formula  space group  theory  hydrostatic bulk modulus [GPa]
Fe₂V₃Ti₁₃Sc₆  #38  ML-r2SCAN meta-GGA  87
IrInSb₂  #166  ML-r2SCAN+rVV10  83
RhSc₆As₂  #189  ML-r2SCAN meta-GGA  89
SmMnS₂O₆Cl  #2  ML-r2SCAN+U  49